# Properties predicted by machine learning for possibly hypothetical materials

With ML-DFT-r2SCAN, we obtain for a neutral Ca vacancy in CaIn4Bi2 (space group P21/c) (Ca-rich) a variation of the total magnetic moment of 0.0 Bohr magnetons. Calculations on SiTeS (space group P21/c) with ML-r2SCAN + spin-orbit coupling yield a spin-orbit-induced spin splitting in the valence band of 0.0 meV. Calculations on C12H8Br2InN2 (space group C2/c) with ML-r2SCAN+rVV10 shifted to the HSE06 gap yield a refractive index n (λ = 589 nm) of 2.1. With ML-DFT-r2SCAN, we obtain for Ce2AsO2 (space group I4/mmm) an absorption cross section per unit volume of a small sphere in water from 400 to 700 nm of 13 μm²/μm³. With ML-DFT-r2SCAN, we obtain for HfNbIr6 (space group P4/mmm) a vibrational energy at 0 K of 28 meV/atom. With ML-DFT-r2SCAN, we obtain for CeTi3O8 (space group P1) a vibrational free energy at 298 K of 43 meV/atom. Calculations on SbIn2Se4 (space group P4/nnc) with ML-r2SCAN+rVV10 shifted to the HSE06 gap yield a refractive index at 589 nm (E ⊥ c) of 3.6. Calculations on Sr2Si2S5 (space group P21/c) with ML-DFT-r2SCAN yield a crystal density of 3.0 g/cc. With ML-r2SCAN+rVV10, we obtain for RbMnAs (space group P4/nmm) (300 K) a median phonon MFP for thermal transport of 28 nm. Calculations on YLaZr4V6N6 (space group Pmm2) with ML-DFT-r2SCAN yield a J_s of 0.00 T. Calculations on La12Cu5Mg (space group Cmcm) with ML-DFT-r2SCAN yield a root mean square (RMS) electron velocity on the Fermi surface of 2.1 ×10⁵ m/s. With ML-DFT-r2SCAN, we obtain for Y6C2SiSe3 (space group C2/m) a ν of 0.22. Calculations on LiSbSeS (space group Pnma) with ML-r2SCAN+rVV10 and r2SCAN yield a sum of infrared (IR) band intensities of 2103 km/mol. With ML-DFT-r2SCAN, we obtain for La3Mg3B3Ir5Ru12Pt (space group I4/mmm) an interband ε_2 at 0.75 eV of 63. Calculations on a Li-for-Mg substitution in Ca2MgO3 (space group P-3m1) with ML-r2SCAN, against HSE06's band edges yield an ionisation energy of the defect's deepest level with respect to the closer band edge of 0.9 eV. With ML-DFT-r2SCAN, we obtain for Cu2FBr3 (space group P1) a slope of E_g versus pressure of -48 meV/GPa. With ML-r2SCAN+rVV10, we obtain for C11H14N2O4 (space group P2_1) a κ_min of 1.1 W/m·K. With ML-DFT-r2SCAN, we obtain for Sm4Al4SnGe4O18 (space group Cm) (remark: 4f levels left out) a predicted SOC-corrected band gap of 2.9 eV. With ML-r2SCAN+U, we obtain for RaMn(BO3)2 (space group R-3) (at 300 K) a median phonon MFP for thermal transport of 27 nm. Calculations on Nd3CuGeS7 (space group P63) with ML-DFT-r2SCAN yield a highest longitudinal piezoelectric coefficient g of 104 mV m/N. Calculations on tetragonal Nb5Ge3 with ML-r2SCAN+rVV10 yield a Young's modulus (Y) of 282 GPa. With ML-r2SCAN+U shifted to the HSE06 gap, we obtain for K2Al(SO4)Br3 (space group C2) a reciprocal dispersive power of 47. Calculations on YTi2Cr4AgO16 (space group Cmc2_1) with ML-r2SCAN+U and HSE06 yield a frequency of the highest polar LO mode of 1040 cm^-1. Calculations on InBr2F (space group Immm) with ML-DFT-r2SCAN yield a r2SCAN gap without SOC of 3.1 eV.